{"compound": "(0001) MgNiTi(PO₄)₃ surface", "space_group": "R3c", "method": "ML-r2SCAN+U", "surface energy [J m-2]": 0.9}